The (210) facet of Ga2IrO6 (space group P42/mnm) was studied in ML-r2SCAN, where its surface energy equals 1.34 J/m2.
Ti6FeGe5 (space group Immm) was studied in ML-r2SCAN, where its energy of formation equals -0.57 eV/atom.
The (001) facet of Sm2MnAlO6 (space group P21/c) (from the bulk band edges) was studied in ML-HSE06 (remark: 4f levels left out), where its ionization energy equals 5.30 eV.
Within ML-r²SCAN+rVV10 with HSE06 band edges, a C_As center in CuAsO4 (space group C2/m) (remark: further charges may be stable) is found to have a transition level above valence band (+1/0) of 0.79 eV.